Output of a DFT surrogate for possibly hypothetical materials.

Q: What does ML-r2SCAN meta-GGA give for Sc5Ag3 (space group P4/mmm)?
A: The plasma frequency is 3.30 eV.

Q: What does ML-r2SCAN meta-GGA give for monoclinic Mg3Zr21In3NiPt2 (space group Cm, monoclinic)?
A: The plasma frequency is 1.85 eV.

Q: What does ML-r2SCAN meta-GGA give for TmHf4Pa3N8 (space group P-1)?
A: The plasma frequency is 4.19 eV.

Q: What does ML-r2SCAN meta-GGA give for tetragonal Sc2MnFe4Si2 (space group P4/mmm, tetragonal)?
A: The plasma frequency is 2.88 eV.

Q: What does ML-r2SCAN meta-GGA give for rhombohedral Ru2NiZn3 (space group R-3m, rhombohedral)?
A: The plasma frequency is 4.27 eV.

Q: What does ML-r2SCAN, from the Fermi surface give for W3Ti (space group Immm)?
A: The average plasma frequency is 5.67 eV.

Task: estimate the ML-r2SCAN meta-GGA result for Pa4Al15Pt14Au3 (space group R3m).
Answer: plasma frequency 2.59 eV

Q: What does ML-r2SCAN meta-GGA give for Mg2Zr2Rh3 (space group R-3m)?
A: The plasma frequency is 3.99 eV.

Q: What does ML-r2SCAN meta-GGA give for orthorhombic Ti2Al2Zn6CuAg3 (space group Pmm2, orthorhombic)?
A: The plasma frequency is 3.68 eV.

Task: estimate the ML-r2SCAN, from the Fermi surface result for hexagonal AlGe (space group P-6m2, hexagonal).
Answer: average plasma frequency 7.35 eV

Task: estimate the ML-r2SCAN meta-GGA result for tetragonal Mg2Au2In (space group P4/mbm, tetragonal).
Answer: plasma frequency 6.85 eV

Task: estimate the ML-r2SCAN meta-GGA result for rhombohedral PdAu2Pb2 (space group R-3m, rhombohedral).
Answer: plasma frequency 6.04 eV

Task: estimate the ML-r2SCAN meta-GGA result for HfTaTi14 (space group P3121).
Answer: plasma frequency 2.24 eV

Task: estimate the ML-r2SCAN meta-GGA result for trigonal LiZr2S3 (space group P31, trigonal).
Answer: plasma frequency 2.18 eV

Q: What does ML-r2SCAN meta-GGA give for SrInIrO6 (space group P-31c)?
A: The plasma frequency is 0.93 eV.

Q: What does ML-r2SCAN, from the Fermi surface give for Hf11TiPd12 (space group Imm2)?
A: The average plasma frequency is 3.02 eV.